# Predictions of a model fitted to DFT for possibly hypothetical materials (not simulated directly)

Task: estimate the ML-r2SCAN+rVV10 result for amorphous Hf52Al34Si14 oxide (remark: a learned potential made the glass).
Answer: Young's modulus (Y) 139 GPa

Q: What does an ML model of the study of adsorption in HSE06 (starting from r2SCAN's structures) give for the monoclinic MgAl4SbAs3Te(010) surface (space group Cm, no. 8)?
A: The HSE06-calculated hydrogen adsorption energy ΔE_H is 0.30 eV.